ML-r2SCAN+rVV10 predicts that the tetragonal Cu2HgGeS4(110)/cubic antiperovskite Ca3PN(100) interface, fit 4 (remark: this method failed a lab check) has a work of separation (WoS) of 1.66 J m-2.
ML-r2SCAN with hybrid band edges gives the SiGe–a-Ta0.9Sr0.1O2.4 interface (remark: a learned potential made the glass; this method failed a lab check) a conduction band offset (insulator minus the semiconductor) of 1.06 eV.
ML-DD-r2SCANH with spin-orbit coupling gives ordered HfTe0.0625Se1.9375 [R3m] a predicted band gap of 1.09 eV.
ML-r2SCAN predicts that the dilute limit of Ni doping in Cr [Im-3m] has an impurity solution energy relative to its pure element of 0.53 eV.
ML-r2SCAN predicts that amorphous Ti53Si32Au15 (remark: a learned potential made the glass) has a formation energy E_f of -0.48 eV/atom.
ML-r2SCAN+D3 predicts that a-GaAsTeS (atomic ratio Ga:As:Te:S = 5:15:14:66) (remark: a learned potential made the glass) has a predicted E_gap (excl. tail states) of 1.45 eV.
ML-r2SCAN, quasi-harmonic to first order gives B1 Nb1 O4 [C2/m] a mean linear thermal expansion coefficient at room temperature from r2SCAN of 2.8 10⁻⁶/K.
ML-r2SCAN+rVV10 with HSE06 band edges gives P vacancy in Sr4P2O [I4/mmm] (remark: further charges may be stable) a (+1/0) donor level above the valence band of 1.92 eV.
an ML model of the study of adsorption in HSE06+D4 (starting from r2SCAN's structures) gives the (100) face of Cd1 Se2 [Pa-3] a HSE06-D4 adsorption energy of CO of -0.32 eV.
ML-r2SCAN gives Co1 Fe1 Se10 Th4 [P1] a G-modulus of 28.9 GPa.
ML-r2SCAN+rVV10 predicts that Ga2 S2 Se2 Sr1 [Cccm] has a predicted band gap of 2.69 eV.
ML-r2SCAN predicts that Ni1 Pd14 Sb1 [Amm2] has an intraband plasma frequency of 3.40 eV.
ML-r2SCAN gives the (001) face of Mn7 Ni2 Pt7 Ta4 [P4/mmm] a surface energy per unit area of 2.06 J m-2.
ML-r2SCAN+rVV10 with HSE06 band edges gives monolayer SnS2 on ZrSiS (remark: this method failed a lab check) an electron barrier height of 0.26 eV.
ML-r2SCAN gives Al1 As1 Be2 S1 Se1 [P3m1] (temperature: 300) a directionally averaged lattice thermal conductivity κ_l at room temperature for a monoisotopic composition (Peierls–Boltzmann equation, r2SCAN) of 58 W m⁻¹ K⁻¹.
ML-r2SCAN gives the (100) face of half-Heusler MnAuSn a work function Φ of 4.45 eV.